Li7AsN4 (310) surface (P-43m) by ML-r2SCAN meta-GGA => surface energy 1.01 J/m2
Li2AlB2 (010) surface (Cmmm) by ML-r2SCAN meta-GGA => surface energy 0.65 J/m2